Approximate values from a learned model for real and hypothetical materials (not first-principles results)

hexagonal ScErO3 (P6_3cm), substitutional Mg on the Er site; ML-r2SCAN with HSE06 band edges (remark: further charges may be stable; 4f levels left out); (0/-1) acceptor level above the valence band: 1.06 eV
SbAsOs2S2 (Fdd2); ML-DFT-HSE06; optical permittivity ε_opt: 15.7